These calculated values have been blurred a little, so none is exact

With approximate HSE, we obtain for diffusion of interstitial Br in CaF2 (space group Fm-3m) (fluorite-type, q = -1) a (1 1 1) in-plane migration barrier of 0.39 eV.
With approximate HSE, we obtain for diffusion of interstitial Hf in InGaAs2 (space group P-4m2) (ordered zinc-blende, q = +2) a (0 0 1) in-plane migration barrier of 1 eV.
With approximate r²SCAN, we obtain for Ag migration by the vacancy mechanism in CoSi2 (space group Fm-3m) (fluorite-type, on Co's site, paired with a vacancy of Co) a ΔEm for 3D migration of 2.25 eV.
Calculations on diffusion of interstitial Hf in Al2O3 (space group R-3c) (corundum, q = +2) with approximate r²SCAN yield a migration barrier along [0 0 1] of 2.94 eV.
With approximate r²SCAN, we obtain for Hf migration by the interstitial mechanism in BeO (space group P63mc) (wurtzite, charge +4) a (0 0 1) in-plane migration barrier of 2.32 eV.
With approximate HSE, we obtain for diffusion of interstitial H in ZnS (space group F-43m) (zinc-blende, q = +1) a ΔEm for 3D migration of 0.71 eV.
Calculations on diffusion of interstitial Si in Y3Al5O12 (space group Ia-3d) (garnet, q = +4) with approximate r²SCAN yield a ΔEm for 3D migration of 2.12 eV.
Calculations on diffusion of interstitial K in InP (q = +1) with approximate r²SCAN yield a ΔEm for 3D migration of 1.08 eV.
Calculations on diffusion of interstitial Si in BN (space group P63/mmc) (hexagonal, q = +2) with approximate HSE yield a (0 0 1) in-plane migration barrier of 0.2 eV.
Calculations on C migration by the vacancy mechanism in Ge (space group Fd-3m) (diamond-cubic, on Ge's site, paired with a vacancy of Ge, charge 0) with approximate r²SCAN (remark: The final single points moved r2SCAN's barrier by -0.16 eV, so it depends on the k-points, or on which electronic state a run finds; At the lowest form or the saddle a carrier is only weakly bound, and spreads over much of the supercell) yield a ΔEm for 3D migration of 2.05 eV.
Calculations on diffusion of interstitial As in Ga2O3 (space group C2/m) (β-phase, q = +3) with approximate r²SCAN yield a migration barrier along [0 1 0] of 0.41 eV.
Calculations on migration of the S_As–Va_As pair in GaAs (q = -2) with approximate r²SCAN yield a ΔEm for 3D migration of 3.19 eV.
Calculations on diffusion of interstitial As in HfZrO4 (space group Pc) (ordered ferroelectric, q = +5) with approximate HSE yield a migration barrier along [1 0 0] of 3.11 eV.
Calculations on diffusion of interstitial W in BAs (space group F-43m) (zinc-blende, q = 0) with approximate r²SCAN (remark: In r2SCAN the search met a form with two or more host atoms on other elements' sites, 2.8 eV under the path's top) yield a ΔEm for 3D migration of 3.67 eV.
Calculations on F migration by the interstitial mechanism in NiSi (space group Pnma) (orthorhombic) with approximate r²SCAN yield a migration barrier along [0 1 0] of 0.87 eV.
Calculations on diffusion of interstitial Pt in ZnSe (q = 0) with approximate r²SCAN yield a ΔEm for 3D migration of 0.63 eV.